These calculated values have been blurred a little, so none is exact.

If you need the ideal work of separation (unrelaxed) for Fe(110)/1L MoSe₂, approximate r2SCAN+rVV10 gives 1.58 J/m^2.
Result for TiC(100)/1L GaS, approximate r2SCAN+rVV10 level, ideal work of separation (unrelaxed): 0.2 J/m^2.
Entry for NiTa on amorphous ZrO2 (remark: a learned potential made the glass): approximate r2SCAN work of separation W_sep without relaxation = 3.30 J/m^2.
Approximate r2SCAN predicts the work of separation W_sep without relaxation for largely disordered Sc3Pt on amorphous HfSiO4 with 2 O/nm² between them (remark: a learned potential made the glass) to be 3.87 J/m^2.
Within the approximate r2SCAN approximation, the work of separation W_sep without relaxation for amorphous Al₂O₃ with a crystalline Zr₃Mg metal gate (remark: a learned potential made the glass) takes the value about 3.59 J/m^2.
Within the approximate r2SCAN approximation, the work of separation W_sep without relaxation for amorphous HfO₂ with a Mo₃Sr metal gate (remark: a learned potential made the glass) takes the value 2.42 J/m^2.
Within approximate r2SCAN, the work of separation W_sep without relaxation for amorphous ZrO₂ with a crystalline HfZrN₂ metal gate (remark: a learned potential made the glass) comes to about 3.2 J/m^2.
The short answer is that the approximate r2SCAN work of separation W_sep without relaxation for amorphous HfO₂ with a crystalline Ta₃MoN₄ metal gate, with 7 interfacial O atoms per nm² (remark: a learned potential made the glass) is about 4.59 J/m^2.
Evaluating the ideal work of separation (unrelaxed) for Rh(111)/1L BiOCl with approximate r2SCAN+rVV10 gives about 0.59 J/m^2.
[approximate r2SCAN] The work of separation W_sep without relaxation for amorphous ZrO₂ with a Co₃Mo metal gate (remark: a learned potential made the glass) is 2.20 J/m^2.
For amorphous Al₂O₃ with a crystalline Hf₃TiN₄ metal gate, with 2 interfacial O atoms per nm² (remark: a learned potential made the glass), the work of separation W_sep without relaxation expected from approximate r2SCAN is 3.71 J/m^2.
Result for MoOs on amorphous Al2O3 (remark: a learned potential made the glass), approximate r2SCAN level, work of separation W_sep without relaxation: 2.3 J/m^2.
